Estimated by a model fitted to DFT

Within surrogate HSE06, a pair made of a C dopant on a Si site and interstitial vanadium in zinc-blende SiGe (ordered alloy structure) (remark: shallow levels aren't counted) is found to have an E_CBM - E(2+/1+) of 0.86 eV.
The Ge-P pair (Ge_In–P_i) in cubic indium phosphide (F-43m) was studied in ML-estimated HSE06, where its E_b for Ge_In[1+] + P_i[0] → (Ge_In-P_i)[1+] (positive if bound) equals 0.5 eV.
The K-Ni pair (K_i–Ni_i) in zinc-blende gallium phosphide was studied in ML-HSE06, where its E_b for K_i[1+] + Ni_i[1+] → (K_i-Ni_i)[2+] (positive if bound) equals -0.27 eV.
Within surrogate HSE06, the Cl-P pair (Cl_O–P_Si) in hafnon (hafnium silicate) (remark: shallow levels aren't counted) is found to have an E(2+/0) - E_VBM of 4.81 eV.
The Y-Y pair (Y_Cd–Y_Cd) in zinc-blende cadmium telluride was studied in ML-predicted HSE06, where its E_b for Y_Cd[1+] + Y_Cd[1+] → (Y_Cd-Y_Cd)[2+] (positive if bound) equals -0.27 eV.
Within ML-predicted HSE06, the vacancy-Na pair (V_As–Na_i) in zinc-blende gallium arsenide (F-43m) is found to have an E_b for V_As[1+] + Na_i[1+] → (V_As-Na_i)[2+] (positive if bound) of 0.27 eV.
The Hf-S pair (Hf_In–S_O) in c-indium oxide was studied in ML-predicted HSE06 (remark: shallow levels aren't counted), where its E(3+/1+) - E_VBM equals 1.25 eV.
F migration by the interstitial mechanism in MoS2 (P63/mmc) (bulk 2H, charge +1) was studied in ML-HSE06, where its migration barrier equals 1.66 eV.